Calculated results with some random noise added

alpha-Al2O3, carbon at an oxygen site / approximate HSE06 (remark: C_O(+4) may not be converged) / thermodynamic charge transition level (+4/+3) from the valence band 1.46 eV
polar orthorhombic HfO2, Ta occupying one Hf site and the Al-on-Hf substitution side by side / approximate HSE06 / binding energy of the pair in charge state +1 0.59 eV